Ba₃GaAs₃ (space group Cmce) / ML-r2SCAN+rVV10 / electron effective mass along [001] 0.61 m_e